Machine-learning estimates, not calculations

Compound; Symmetry; Case; Method; Remark; Charge-state transition level (0/-) referenced to the VBM [eV]
monoclinic HfO2; P21/c; vacancy of O next to interstitial Cu; ML-DFT-HSE06; shallow levels aren't counted; 4.93